A fitted model's guesses for materials that may not exist (not calculations):

With ML-r²SCAN, we obtain for Ca3Rh2Ag (space group Cmmm) a B0 of 62 GPa.
With ML-r²SCAN, we obtain for CuAu2Ga2 (space group Cmc21, #36) a B0 of 113 GPa.
Calculations on Ra2Sr5LaCu7O20 (space group Fm-3m, #225) with ML-r2SCAN+U yield a B0 of 139 GPa.
With ML-GGA-PBEsol, we obtain for YFe2MoIn (space group Cmcm) a B0 of 130 GPa.
Calculations on Mn3FeRh2Ge3 (space group Amm2, #38) with ML-r²SCAN yield a B0 of 141 GPa.
With ML-r²SCAN, we obtain for Hf3NbC4 (space group Cmmm, #65) a B0 of 268 GPa.
Calculations on CsScIr5W2 (space group P4/mmm, #123) with ML-r²SCAN yield a B0 of 91 GPa.
With ML-r²SCAN, we obtain for Mg2RhIrO8 (space group Cmmm, #65) a B0 of 160 GPa.
With ML-r2SCAN+rVV10, we obtain for HgMgAsI (space group Pna21) a B0 of 24.5 GPa.
Calculations on Mo2Ga2C (space group P63/mmc, #194) with ML-r²SCAN yield a B0 of 172 GPa.
With ML-r2SCAN+rVV10, we obtain for PbZn8Pd3O16 (space group P2, #3) a B0 of 177 GPa.
Calculations on Ti6TaBi (space group Amm2) with ML-r²SCAN yield a B0 of 113 GPa.